(C<sub>6</sub>H<sub>8</sub>N<sub>4</sub>)Br<sub>2</sub> in C2/m was studied in ML-r2SCAN+rVV10 shifted to the HSE06 gap, where its Abbe number equals 22.2.
Ir<sub>3</sub>O<sub>7</sub> in P-1 was studied in ML-r²SCAN, where its phonon contribution to the Helmholtz free energy (T = 50 K) equals 77.0 meV atom⁻¹.
Rh<sub>2</sub>PtNi<sub>2</sub>Ti in I-4m2 was studied in ML-r²SCAN, where its smallest eigenvalue of the unscreened plasma frequency tensor equals 3.89 eV.
Within ML-r2SCAN+U, Ti<sub>3</sub>Cr<sub>2</sub>La<sub>2</sub>Pb<sub>3</sub>O<sub>15</sub> in Cmmm is found to have a maximum spin moment within an atomic sphere of 2.30 μB.
A (010)-oriented surface of CaMg<sub>2</sub>P<sub>2</sub>O<sub>8</sub> in Cmmm (from the bulk band edges) was studied in ML-HSE, where its EA equals 1.10 eV.
V<sub>4</sub>Zn<sub>5</sub>Mg<sub>4</sub> in R3m was studied in ML-r²SCAN, where its interband part of Im ε(ω) at a photon energy of 1 eV equals 44.3.
Within ML-r²SCAN, Pd<sub>4</sub>Co<sub>5</sub> in I4/mmm (remark: probably metallic, and in good metals electrons carry most of the heat) is found to have a minimum lattice contribution to the thermal conductivity of 1.07 W/m·K.
Within ML-r²SCAN, Mo<sub>2</sub>Hf<sub>3</sub>Y<sub>3</sub>P<sub>8</sub> in Cmmm is found to have a cohesive energy E<sub>c</sub> including the spin-orbit interaction of 5.59 eV per atom.